{"compound": "Se₀.₆₅Sb₀.₁₅Ge₀.₁Te₀.₁ glass", "method": "ML-HSE06 hybrid DFT", "remark": "a learned potential made the glass", "estimated energy gap excluding band tails [eV]": 1.78}
{"compound": "Si₀.₆₅Mg₀.₂₁Al₀.₀₉La₀.₀₅O₁.₇₂ glass", "method": "ML-HSE06 hybrid DFT", "remark": "a learned potential made the glass", "estimated bandgap energy with band tails included [eV]": 5.61}
{"compound": "amorphous Si46Nb41Al13 oxide", "method": "ML-r2SCAN meta-GGA", "remark": "a learned potential made the glass", "estimated bandgap energy with band tails included [eV]": 3.38}
{"compound": "Si₀.₇₂Y₀.₁₉Ta₀.₀₉O₁.₉₅ glass", "method": "ML-HSE06 hybrid DFT", "remark": "a learned potential made the glass", "estimated bandgap energy with band tails included [eV]": 5.51}
{"compound": "germanium-silicon-sulfur glass (20 at.% Ge, 10 at.% Si and 70 at.% S)", "method": "ML-HSE06 hybrid DFT", "remark": "a learned potential made the glass", "estimated energy gap excluding band tails [eV]": 3.23}
{"compound": "silicon scandium oxynitride glass (Si₀.₇₂Sc₀.₂₈O₁.₆₂N₀.₁₆)", "method": "ML-r2SCAN meta-GGA", "remark": "a learned potential made the glass", "estimated bandgap energy with band tails included [eV]": 3.67}
{"compound": "Al₀.₇Si₀.₁₇Y₀.₁₃O₁.₅₈ glass", "method": "ML-HSE06 hybrid DFT", "remark": "a learned potential made the glass", "estimated bandgap energy with band tails included [eV]": 5.43}
{"compound": "amorphous As41Sb2S57", "method": "ML-r²SCAN+D3", "remark": "a learned potential made the glass", "estimated energy gap excluding band tails [eV]": 2.03}
{"compound": "amorphous As15Si17Te58S10", "method": "ML-r²SCAN+D3", "remark": "a learned potential made the glass", "estimated energy gap excluding band tails [eV]": 1.23}
{"compound": "amorphous Ga17Sb9Ge3S71", "method": "ML-HSE06 hybrid DFT", "remark": "a learned potential made the glass", "estimated energy gap excluding band tails [eV]": 2.17}
{"compound": "S₀.₄₉Ge₀.₂₅Ga₀.₁₇Si₀.₀₉ glass", "method": "ML-r²SCAN+D3", "remark": "a learned potential made the glass", "estimated energy gap excluding band tails [eV]": 1.77}
{"compound": "S₀.₃₇As₀.₂₉Te₀.₁₈Si₀.₁₆ glass", "method": "ML-HSE06 hybrid DFT", "remark": "a learned potential made the glass", "estimated energy gap excluding band tails [eV]": 2.19}
{"compound": "S₀.₄₄As₀.₃₂Se₀.₁₄Si₀.₁ glass", "method": "ML-HSE06 hybrid DFT", "remark": "a learned potential made the glass", "estimated energy gap excluding band tails [eV]": 2.70}
{"compound": "amorphous Sc47Ta35Ge18 oxide", "method": "ML-r2SCAN meta-GGA", "remark": "a learned potential made the glass", "estimated bandgap energy with band tails included [eV]": 3.87}
{"compound": "Se₀.₇₇Ge₀.₁₉Si₀.₀₄ glass", "method": "ML-HSE06 hybrid DFT", "remark": "a learned potential made the glass", "estimated energy gap excluding band tails [eV]": 2.42}
{"compound": "Sc₀.₄₃Si₀.₄Y₀.₁₁Ti₀.₀₆O₁.₇₃ glass", "method": "ML-r2SCAN meta-GGA", "remark": "a learned potential made the glass", "estimated bandgap energy with band tails included [eV]": 3.66}
{"compound": "S₀.₈₂Ge₀.₁₂Si₀.₀₆ glass", "method": "ML-HSE06 hybrid DFT", "remark": "a learned potential made the glass", "estimated energy gap excluding band tails [eV]": 3.26}
{"compound": "amorphous Sb50Ti25Mg25 oxide", "method": "ML-r2SCAN meta-GGA", "remark": "a learned potential made the glass", "estimated bandgap energy with band tails included [eV]": 2.90}
{"compound": "silicon yttrium oxynitride glass (Si₀.₈Y₀.₂O₁.₀₇₂N₀.₅₅₂)", "method": "ML-r2SCAN meta-GGA", "remark": "a learned potential made the glass", "estimated bandgap energy with band tails included [eV]": 3.60}
{"compound": "amorphous Ga30S23Ge18Se29", "method": "ML-HSE06 hybrid DFT", "remark": "a learned potential made the glass", "estimated energy gap excluding band tails [eV]": 2.33}
{"compound": "non-crystalline Al14.4Si10.6La9.8Y3O62.1", "method": "ML-HSE06 hybrid DFT", "remark": "a learned potential made the glass", "estimated bandgap energy with band tails included [eV]": 5.56}
{"compound": "amorphous Si61Mg39 oxynitride with 36% N", "method": "ML-HSE06 hybrid DFT", "remark": "a learned potential made the glass", "estimated bandgap energy with band tails included [eV]": 4.22}
{"compound": "silicon lanthanum oxynitride glass (Si₀.₉₇La₀.₀₃O₁.₆₄₈N₀.₂₂₅)", "method": "ML-r2SCAN meta-GGA", "remark": "a learned potential made the glass", "estimated bandgap energy with band tails included [eV]": 3.86}
{"compound": "amorphous Sb31Ge11S45Se13", "method": "ML-HSE06 hybrid DFT", "remark": "a learned potential made the glass", "estimated energy gap excluding band tails [eV]": 2.34}